InFeRuP2 (P-6m2); ML-r2SCAN meta-GGA; interband ε2 (3 eV): 14.9